Learned estimates of DFT results for possibly hypothetical materials.

amorphous Ta51Si30La19 oxynitride with 32% N was studied in ML-r²SCAN with HSE06's shift (remark: a learned potential made the glass; this method failed a lab check), where its estimated Tauc gap energy ET equals 3.7 eV.

amorphous Sb10As5Te85 was studied in ML-r²SCAN with HSE06's shift (remark: a learned potential made the glass; this method failed a lab check), where its estimated Tauc gap energy ET equals 0.5 eV.